Estimates, from a fitted model

For each compound: ML-estimated band gap [eV]; ML-estimated formation enthalpy per atom [eV/atom]; ML-estimated electronic permittivity; ML-estimated volume per atom [Å³ per atom]; ML-estimated thermal conductivity κ [W m⁻¹ K⁻¹]
monoclinic Zn₄SiS₆ (Cc, no. 9) | 3.59 -1.00 5.3 19.80 2.5
P₃ClO₄ | 5.05 -1.53 3.0 18.12 3.2
tetragonal AgIn₀.₉Ga₀.₁S₂ (I4̄2d, no. 122) | 1.97 -0.54 5.9 23.9 1.1
CoBTe₂ | 0.70 -0.11 14 19.54 7.0
ErCuO₂ | 3.55 -2.67 4.4 14.95 5.9
SrGdZn₃GaO₇ | 3.68 -2.48 3.7 13.31 3.5
CuGeSe4Tl | 1.04 -0.31 9 25.1 0.9
GdHg4B3O10 | 3.09 -1.87 3.9 13.12 1.5